Sr3Sc2O5Cl2 (I4/mmm); ML-r²SCAN+U+rVV10 shifted to the HSE06 gap; refractive index at 589 nm (along c): 1.90
Nb3O7F (Cmmm); ML-r²SCAN shifted to the HSE06 gap; refractive index at 589 nm (along c): 2.56
Ca4Sn2Se2S5 (C2/c); ML-r²SCAN+rVV10 shifted to the HSE06 gap; refractive index at 589 nm (along c): 2.69
Ba5Re3O15Cl (P-42m); ML-r²SCAN shifted to the HSE06 gap; refractive index at 589 nm (along c): 1.98
CsWO₂(NO₃)₃ (R3̄c); ML-r²SCAN shifted to the HSE06 gap; refractive index at 589 nm (along c): 1.71
CuSc₂TeO₆ (P1̄); ML-r²SCAN+rVV10 shifted to the HSE06 gap; refractive index at 589 nm (along c): 2.31
RbInTe₂ (R3̄m); ML-r²SCAN shifted to the HSE06 gap; refractive index at 589 nm (along c): 3.01
NaLi₂NiF₆ (R3); ML-r²SCAN+U shifted to the HSE06 gap; refractive index at 589 nm (along c): 1.54
Ba₃TiO₄(O₂) (R3c); ML-r²SCAN shifted to the HSE06 gap; refractive index at 589 nm (along c): 1.93
NaLiTlBr3 (P21/m); ML-r²SCAN+rVV10 shifted to the HSE06 gap; refractive index at 589 nm (along c): 1.91
Sc2S3 (P1); ML-r²SCAN shifted to the HSE06 gap; refractive index at 589 nm (along c): 2.86
LaZrAgB₂S₇ (R3̄m); ML-r²SCAN shifted to the HSE06 gap; refractive index at 589 nm (along c): 2.71
Rb3CsTe2O8 (P-3m1); ML-r²SCAN shifted to the HSE06 gap; refractive index at 589 nm (along c): 1.68
In₂UI₄Cl₂ (C2/m); ML-r²SCAN+rVV10 shifted to the HSE06 gap; refractive index at 589 nm (along c): 2.24
Cs₂AgBe(SCN)₅ (Pmn2₁); ML-r²SCAN shifted to the HSE06 gap; refractive index at 589 nm (along c): 1.85
Li6TiIn2Sb2Te12 (P-1); ML-r²SCAN+rVV10 shifted to the HSE06 gap; refractive index at 589 nm (along c): 3.27
CsAg₂Cl₃ (Immm); ML-r²SCAN+rVV10 shifted to the HSE06 gap; refractive index at 589 nm (along c): 1.89
LaYMoO₆ (P1̄); ML-r²SCAN shifted to the HSE06 gap; refractive index at 589 nm (along c): 2.16
bismuth sulfide (P2₁/m); ML-r²SCAN shifted to the HSE06 gap; refractive index at 589 nm (along c): 3.96
CaYBiO₄ (Cm); ML-r²SCAN+rVV10 shifted to the HSE06 gap; refractive index at 589 nm (along c): 2.15
K₇La₁₄Tl₇Ga₂S₃₁ (P4̄); ML-r²SCAN shifted to the HSE06 gap; refractive index at 589 nm (along c): 2.58
AuCrSe₂ (R3̄m); ML-r²SCAN shifted to the HSE06 gap; refractive index at 589 nm (along c): 3.96
strontium iodide (P6̄2m); ML-r²SCAN shifted to the HSE06 gap with spin–orbit coupling; refractive index at 589 nm (along c): 2.09
PdPtTeO₆ (P3̄1c); ML-r²SCAN shifted to the HSE06 gap with spin–orbit coupling; refractive index at 589 nm (along c): 2.70
Sr₂Bi₁₀O₁₇ (Cm); ML-r²SCAN+rVV10 shifted to the HSE06 gap; refractive index at 589 nm (along c): 2.38
NdAsSe₄ (I4₁/amd); ML-r²SCAN shifted to the HSE06 gap with spin–orbit coupling; refractive index at 589 nm (along c): 3.21
ordered AlAs₀.₈P₀.₂ (I4̄); ML-r²SCAN+rVV10 shifted to the HSE06 gap; refractive index at 589 nm (along c): 3.09
Hg2Ta2O7 (Cmcm); ML-r²SCAN shifted to the HSE06 gap; refractive index at 589 nm (along c): 2.38
lithium potassium sulfate (P3m1); ML-r²SCAN shifted to the HSE06 gap; refractive index at 589 nm (along c): 1.49
BiInSe₃ (R3̄m); ML-r²SCAN shifted to the HSE06 gap; refractive index at 589 nm (along c): 4.43
La6WO12 (P-1); ML-r²SCAN shifted to the HSE06 gap; refractive index at 589 nm (along c): 2.10
SrBe2P2 (I4/mmm); ML-r²SCAN+rVV10 shifted to the HSE06 gap; refractive index at 589 nm (along c): 3.29